Approximate values from a learned model for real and hypothetical materials (not calculations)

ML-r2SCAN meta-GGA run on Hf8N7 (C2/m, #12), (111) slab finished: surface energy = 2.0 J/m2